Machine-learning estimates, not calculations

orthorhombic HfO2 (Pca21), In-vacancy pair (In_{Hf}–V_{O}); ML-predicted HSE06 (remark: shallow levels aren't counted); trap level E_t − E_v (+1/+2) 0.34 eV